1. tetragonal Bi2SrSb [P4/mmm, No. 123]: ML-r2SCAN+rVV10 reflectivity (550 nm) 76.8 %